Machine-learning estimates, not calculations

crystal  case  theory  binding energy (positive if they attract) (Nb_In(0) + Sn_In(+1) → Nb_In–Sn_In(+1)) [eV]
InP  Sn-Nb pair (Sn_In–Nb_In)  ML-HSE  0.04